AlIn₄GaFe₂O₁₂ (P-3) by ML-r2SCAN+U => ρ 6.37 g/cc